Machine-learning estimates, not calculations

{"formula": "orthorhombic Ti3B4(001)/monoclinic LuNbO4(110)", "xc": "ML-predicted r2SCAN+rVV10", "remark": "this method failed a lab check: work of separation", "work of separation (WoS) [J m⁻²]": 1.41}
{"formula": "Im-3m Mo(100) on P63/mcm Mn5Ge3(10-10)", "xc": "ML-predicted r2SCAN+rVV10", "work of separation (WoS) [J m⁻²]": 3.6}